crystal & space group & method & remark & result \\
\hline
Y$_2$ZnGa$_3$ & Pmm2 & ML-r2SCAN & - & room-temperature resistivity 28.8 uOhm cm \\
Pm-3m HoMg(100) on C2/c Li3TaO4(001) & - & ML-r2SCAN+rVV10 with HSE06 band edges & this method failed a lab check; 4f levels left out & Φ$_{Bn}$ 1.09 eV \\
Sn$_2$SiSe$_6$ (11$\bar{1}$) & C2/c & ML-r2SCAN+rVV10 & - & VBM depth below vacuum 5.80 eV \\
P6$_3$/m Ba$_4$Ta$_2$O$_9$ (0001) on Pnma MgB$_4$ (001) & - & ML-r2SCAN+rVV10 & this method failed a lab check & work of separation W$_{sep}$ 0.90 J/m2 \\